Estimated by a model fitted to DFT

cubic TmMg (100) on an orthorhombic BaH2 (100) substrate was studied in estimated r²SCAN+rVV10 (remark: this method failed a lab check: work of separation), where its interfacial work of separation equals 1.3 J m⁻².
Within estimated r²SCAN+rVV10, orthorhombic PdSi (101) on a monoclinic TaAs2 (20-1) substrate is found to have an interfacial work of separation of 1.8 J m⁻².
Within estimated r²SCAN+rVV10, W (110) [Pm-3n] on a cubic Au (111) substrate is found to have an interfacial work of separation of 4.1 J m⁻².
orthorhombic TaNi3 (100) on an orthorhombic Nb2C (100) substrate was studied in estimated r²SCAN+rVV10, where its interfacial work of separation equals 4.2 J m⁻².
Within estimated r²SCAN+rVV10, cubic LaMg2 (110) on a cubic YAg (110) substrate is found to have an interfacial work of separation of 1.9 J m⁻².
trigonal TiSe2 (0001) on a rhombohedral Ba3Nb2O8 (0001) substrate was studied in estimated r²SCAN+rVV10 (remark: this method failed a lab check: work of separation), where its interfacial work of separation equals 0.3 J m⁻².
cubic Au (111) on a cubic TiNiSn (110) substrate was studied in estimated r²SCAN+rVV10 (remark: this method failed a lab check: work of separation), where its interfacial work of separation equals 2.9 J m⁻².
Within estimated r²SCAN+rVV10, cubic LuPd (100) on a cubic V3Sb (100) substrate is found to have an interfacial work of separation of 3.5 J m⁻².
orthorhombic AgCu2PS4 (010) on a trigonal MgCl2 (0001) substrate was studied in estimated r²SCAN+rVV10, where its interfacial work of separation equals 0.2 J m⁻².
P6/mmm YCu5(10-10) on P63/mmc Nb2GaC(0001) was studied in estimated r²SCAN+rVV10, where its interfacial work of separation equals 3.6 J m⁻².
Within estimated r²SCAN+rVV10, S-ended Ti2SC (0001) (211 MAX structure) with a K (110) overlayer (remark: this method has passed no lab check, and failed one on pairs that react) is found to have an interfacial work of separation of 1.5 J m⁻².
Al-ended Nb2AlC (0001) (211 MAX structure) with a La (001) overlayer was studied in estimated r²SCAN+rVV10 (remark: this method has passed no lab check, and failed one on pairs that react), where its interfacial work of separation equals 2.3 J m⁻².
B-ended ScB2 (0001) (aluminium diboride structure) with a Be (0001) overlayer was studied in estimated r²SCAN+rVV10 (remark: this method has passed no lab check, and failed one on pairs that react), where its interfacial work of separation equals 4.4 J m⁻².
LaB6 (111) (calcium hexaboride structure) with a RuAl (110) overlayer was studied in estimated r²SCAN+rVV10 (remark: this method has passed no lab check, and failed one on pairs that react), where its interfacial work of separation equals 2.6 J m⁻².
Within estimated r²SCAN+rVV10, cubic PbS (111) on a cubic RbH (100) substrate is found to have an interfacial work of separation of 0.6 J m⁻².
cubic Rh (100) on a cubic ZrRu (100) substrate was studied in estimated r²SCAN+rVV10, where its interfacial work of separation equals 5.5 J m⁻².
rhombohedral HgIn (10-14) on a cubic Fe3Al (100) substrate was studied in estimated r²SCAN+rVV10, where its interfacial work of separation equals 2.2 J m⁻².
P63/mmc Os(0001) on Fm-3m LaTe(100) was studied in estimated r²SCAN+rVV10, where its interfacial work of separation equals 2.3 J m⁻².
hexagonal NbN (10-11) on a cubic ScNi2 (100) substrate was studied in estimated r²SCAN+rVV10, where its interfacial work of separation equals 3.3 J m⁻².
I-42d CuBS2(103) on R-3m KPrS2(0001) was studied in estimated r²SCAN+rVV10, where its interfacial work of separation equals 0.5 J m⁻².
Within estimated r²SCAN+rVV10, Pm-3m SrHg(110) on Fd-3m La2Hf2O7(110) (remark: this method failed a lab check: work of separation) is found to have an interfacial work of separation of 0.9 J m⁻².
hexagonal Ni3N (11-21) on a hexagonal Ti2GaC (0001) substrate was studied in estimated r²SCAN+rVV10, where its interfacial work of separation equals 5.5 J m⁻².
orthorhombic Sr3SiO (001) on a cubic AlAs (110) substrate was studied in estimated r²SCAN+rVV10, where its interfacial work of separation equals 1 J m⁻².
R-3m BaGeF6(10-10) on P4/nmm Ba2OTe(001) was studied in estimated r²SCAN+rVV10, where its interfacial work of separation equals 0.3 J m⁻².